formula & symmetry & theory & ρλ figure of merit along the worst transport axis [×10⁻¹⁶ Ω m²] \\
\hline
La3Ge2Si & Cmcm & ML-r2SCAN & 51 \\
Mg3Pd2Al2 & C2/m & ML-r2SCAN & 22.0 \\